Surrogate-model predictions

Crystal  System  Method  Result
diamond cubic elemental silicon  Fe-Sn pair (Feᵢ–Sn_Si)  ML-estimated hybrid DFT (HSE06)  binding energy (positive if they attract) (Sn_Si(0) + Fe_i(0) → Sn_Si–Fe_i(0)) -0.01 eV
hexagonal gallium mononitride  Mn-Mn pair (Mnᵢ–Mnᵢ)  ML-estimated hybrid DFT (HSE06)  binding energy (positive if they attract) (between neutral defects) 0.92 eV